Zr12Ni6Pb [Im-3]
functional: ML-DFT-r2SCAN
d ln μ/d ln V of the magnetic moment μ: 5.01

monoclinic Fe2TaSc3Mg6La3 [C2]
functional: ML-DFT-r2SCAN
solar absorptance of an opaque sample: 38.6 %

TeO3 [R-3c], Nb on Te's site
functional: ML-r2SCAN with HSE06 band edges
remark: further charges may be stable
(0/-) thermodynamic transition level below the conduction band edge: 1.81 eV

orthorhombic OsSc3S [Cmcm]
functional: ML-DFT-r2SCAN
imaginary part of the interband dielectric function at 3 eV: 12.9

YRhIn2 [Cmcm]
functional: ML-DFT-r2SCAN
minimum unscreened plasma energy over polarizations: 3.96 eV

rhombohedral RbSr3C4Si12 [R32]
functional: ML-DFT-r2SCAN
atomisation energy per atom: 4.85 eV/atom

Sr2YAsO6 [R-3]
functional: ML-DFT-r2SCAN
cV(298 K): 0.449 J/g·K

LiAg3ZrTe4 [P-43m]
functional: ML-DFT-HSE06
predicted Eg^dir (with SOC): 2.58 eV